Rough figures, taken from calculations and perturbed at random.

The entry for R-3m Sb(0001) on Pna21 CdP2(100) (remark: this method failed a lab check: work of separation) records the approximate r²SCAN+rVV10 work per unit area to separate the interface into two free surfaces as about 0.4 J/m^2.
The work per unit area to separate the interface into two free surfaces for yttrium orthoaluminate (001) (Pnma) covered by niobium(110) (Im-3m) (remark: this method failed a lab check: work of separation), according to approximate r²SCAN+rVV10, is 2.07 J/m^2.
At the approximate r²SCAN+rVV10 level, the work per unit area to separate the interface into two free surfaces for P4/mmm CuAu(001) on Ia-3 AgSbF6(100) (remark: this method failed a lab check: work of separation) is 1.23 J/m^2.
The short answer is that the approximate r²SCAN+rVV10 work per unit area to separate the interface into two free surfaces for cobalt monoboride (210) (Pnma) covered by scandium trialuminide (110) (Pm-3m) is about 2.78 J/m^2.
Checked the approximate r²SCAN+rVV10 work per unit area to separate the interface into two free surfaces for calcium tungstate (101) (I41/a) covered by zinc oxide (10-10) (P63mc) and got 0.92 J/m^2.
The approximate r²SCAN+rVV10 result for the work per unit area to separate the interface into two free surfaces of cadmium selenide (110) (F-43m) covered by potassium bismuthide (10-10) (P63/mmc) is 0.34 J/m^2.
The approximate r²SCAN+rVV10 reversible work per unit area to separate the interface into two free surfaces for RuAl(110) on NbB(111) (CrB structure) is about 4.26 J/m^2.
The reversible work per unit area to separate the interface into two free surfaces for rhodium(001) on a N-terminated ditantalum nitride (0001) (ε-Fe2N type) substrate (remark: this method failed its lab check), according to approximate r²SCAN+rVV10, is 3.6 J/m^2.
Note that the approximate r²SCAN+rVV10 work per unit area to separate the interface into two free surfaces for NbRu(101) (P4/mmm) covered by ruthenium dioxide (100) (P42/mnm) is about 4.85 J/m^2.
The approximate r²SCAN+rVV10 work per unit area to separate the interface into two free surfaces for Ba4As2O(001) (I4/mmm) covered by trinickel diselenide (10-11) (R32) (remark: this method failed a lab check: work of separation) is about 0.8 J/m^2.
In the case of dinickel silicide (100) (Pnma) covered by yttrium disilicide (10-11) (P6/mmm), the work per unit area to separate the interface into two free surfaces from approximate r²SCAN+rVV10 is about 3.27 J/m^2.
Checked the approximate r²SCAN+rVV10 work per unit area to separate the interface into two free surfaces for nickel antimonide (10-10) (P63/mmc) covered by titanium(0001) (P63/mmc) and got 2.79 J/m^2.
For cadmium(0001) on an Al-terminated Nb2AlC(0001) (211 MAX type) substrate, the reversible work per unit area to separate the interface into two free surfaces at the approximate r²SCAN+rVV10 level of theory is about 1.65 J/m^2.
